Surrogate-model predictions

At the estimated r2SCAN+rVV10 level, trigonal MgI₂ (0001) on a cubic C (111) substrate shows a work of separation of 0.66 J/m².
At the estimated r2SCAN+rVV10 level, cubic NbO (100) on a tetragonal Ti₄O₅ (001) substrate shows a work of separation of 2.36 J/m².
According to estimated r2SCAN+rVV10, Pb(001) on Zr-ended ZrB2(0001) (aluminium diboride structure) (remark: this method has passed no lab check, and failed one on pairs that react) has a work of separation of 2.48 J/m².
According to estimated r2SCAN+rVV10, cubic Ir (111) on an orthorhombic InOF (011) substrate (remark: this method failed a lab check: work of separation) has a work of separation of 1.27 J/m².
At the estimated r2SCAN+rVV10 level, P4132 Ta3Al2C(110) on F-43m ZnSe(110) (remark: this method failed a lab check: work of separation) shows a work of separation of 1.75 J/m².
According to estimated r2SCAN+rVV10, cubic NbO (100) on a rhombohedral KSmS₂ (101̄4) substrate (remark: this method failed a lab check: work of separation) has a work of separation of 1.62 J/m².
According to estimated r2SCAN+rVV10, cubic ScSb (100) on a monoclinic Ca₃V₂O₈ (100) substrate (remark: this method failed a lab check: work of separation) has a work of separation of 0.86 J/m².
At the estimated r2SCAN+rVV10 level, cubic SrO (100) on an orthorhombic PrScO₃ (101) substrate shows a work of separation of 1.15 J/m².
At the estimated r2SCAN+rVV10 level, cubic Laves phase PrMg₂ (110) on an orthorhombic ScAlN₂ (110) [wurtzite (10-10)] substrate (remark: this method failed a lab check: work of separation) shows a work of separation of 2.02 J/m².
At the estimated r2SCAN+rVV10 level, tetragonal Mo₂N (100) on a cubic LaPt₂ (110) substrate shows a work of separation of 2.72 J/m².
At the estimated r2SCAN+rVV10 level, face-centered cubic Al (110) on a tetragonal CuInSe₂ (110) substrate (remark: this method failed a lab check: work of separation) shows a work of separation of 1.01 J/m².
According to estimated r2SCAN+rVV10, body-centered cubic W (110) on a cubic AgBr (100) substrate (remark: this method failed a lab check: work of separation) has a work of separation of 1.76 J/m².
According to estimated r2SCAN+rVV10, I4/mcm W5Si3(101) on Cmcm Al2TiO5(010) (remark: this method failed a lab check: work of separation) has a work of separation of 1.45 J/m².
According to estimated r2SCAN+rVV10, P42/mmc PtS(100) on P-3m1 HfS2(0001) has a work of separation of 0.88 J/m².
According to estimated r2SCAN+rVV10, tetragonal LaCuOS (102) on an orthorhombic LaScO₃ (100) substrate has a work of separation of 1.05 J/m².
According to estimated r2SCAN+rVV10, P63/mmc Ti3SiC2(0001) on Ibam Ti6Ge5(110) has a work of separation of 4.05 J/m².
According to estimated r2SCAN+rVV10, rhombohedral PtTe (0001) on a cubic Rb₂PtCl₆ (111) substrate (remark: this method failed a lab check: work of separation) has a work of separation of 0.3 J/m².
According to estimated r2SCAN+rVV10, tetragonal Pt₃Ge (211) on a cubic TiRu (100) substrate has a work of separation of 5.17 J/m².
At the estimated r2SCAN+rVV10 level, cubic NbO (100) on a rhombohedral MoB₂ (101̄1) substrate shows a work of separation of 4.81 J/m².
At the estimated r2SCAN+rVV10 level, tetragonal Nb₃Si₂ (110) on a hexagonal NiSb (0001) substrate shows a work of separation of 4.18 J/m².
At the estimated r2SCAN+rVV10 level, I4/mcm Ta2B(211) on Fm-3m YSb(100) shows a work of separation of 2.44 J/m².
At the estimated r2SCAN+rVV10 level, B1 ErAs (100) on a cubic SrMg (100) substrate shows a work of separation of 1.45 J/m².
According to estimated r2SCAN+rVV10, monoclinic LaTaO₄ (100) on an orthorhombic La₂TiO₅ (001) substrate has a work of separation of 1.94 J/m².
According to estimated r2SCAN+rVV10, rhombohedral CrCl₃ (0001) on a 6H SiC (0001)B substrate has a work of separation of 0.5 J/m².